Rough figures, taken from calculations and perturbed at random

At the approximate HSE06 level, a nearest-neighbor pair of a F_i interstitial and substitutional Mn on the Ga sublattice in hexagonal GaN (remark: Mn_Ga–F_i can rearrange into a lower defect) shows a transition level above valence band (+1/0) of 0.62 eV. According to approximate HSE06, a complex of substitutional C on the O sublattice and substitutional Sn on the Hf sublattice in monoclinic HfO2 has a transition level above valence band (+4/+2) of 2.38 eV.